Values estimated by a neural network (not calculations):

Within ML-r²SCAN, Ge3Os2 (P1) (temperature: 300) is found to have an isotope-pure κph at T = 300 K, averaged over directions (BTE, r2SCAN) of 7.0 W/m-K.
Within ML-r2SCAN+rVV10, Th4Ce12Ca4Sr3Ba9As32 (R-3m) (temperature: 300) is found to have an isotope-pure κph at T = 300 K, averaged over directions (BTE, r2SCAN) of 3.4 W/m-K.
Ba8Zn3Ga6Ge3Te2As16 (P1) (temperature: 300) was studied in ML-r2SCAN+rVV10, where its isotope-pure κph at T = 300 K, averaged over directions (BTE, r2SCAN) equals 1.08 W/m-K.
Within ML-r²SCAN, MgAl2S4 (Fd-3m) (temperature: 300) is found to have an isotope-pure κph at T = 300 K, averaged over directions (BTE, r2SCAN) of 11.0 W/m-K.
Within ML-r²SCAN, SnMgNa2S4 (C2/m) is found to have an isotope-pure κph at T = 300 K, averaged over directions (BTE, r2SCAN) of 2.44 W/m-K.
AlMgBO4 (Pc) (at a temperature of 300 K) was studied in ML-r²SCAN, where its lattice thermal conductivity κ_pure of isotopically pure material equals 13.9 W/m-K.
Within ML-r2SCAN+rVV10, Pt2Sn2ZrO9 (Pca2_1) (at a temperature of 300 K) is found to have a lattice thermal conductivity κ_pure of isotopically pure material of 8.7 W/m-K.
MnCoNiF6 (P4_2nm) (at a temperature of 300 K) was studied in ML-r²SCAN, where its lattice thermal conductivity κ_pure of isotopically pure material equals 7.1 W/m-K.
Within ML-r2SCAN+rVV10, HgMnTi2Rb4Br12 (C2) (at a temperature of 300 K) is found to have a lattice thermal conductivity κ_pure of isotopically pure material of 0.294 W/m-K.
Ca3O6S (Cmcm) (at a temperature of 300 K) was studied in ML-r2SCAN+rVV10, where its lattice thermal conductivity κ_pure of isotopically pure material equals 3.03 W/m-K.
Mg3Se4 (R-3m) (at a temperature of 300 K) was studied in ML-r2SCAN+rVV10, where its lattice thermal conductivity κ_pure of isotopically pure material equals 2.86 W/m-K.
MnPO4 (Cmcm) (at a temperature of 300 K) was studied in ML-r2SCAN+U, where its lattice thermal conductivity κ_pure of isotopically pure material equals 9.3 W/m-K.
Within ML-r²SCAN, ScLaTe3 (P1) (temperature: 300) is found to have an isotope-pure κph at T = 300 K, averaged over directions (BTE, r2SCAN) of 1.09 W/m-K.
ordered ZnTe0.5Se0.5 (I-42d) was studied in ML-r²SCAN, where its isotope-pure κph at T = 300 K, averaged over directions (BTE, r2SCAN) equals 12.7 W/m-K.
SnCaTeO6 (P321) (at a temperature of 300 K) was studied in ML-r²SCAN, where its lattice thermal conductivity κ_pure of isotopically pure material equals 7.6 W/m-K.
PdKCl3 (P6_3/mmc) (at a temperature of 300 K) was studied in ML-r2SCAN+U, where its lattice thermal conductivity κ_pure of isotopically pure material equals 0.59 W/m-K.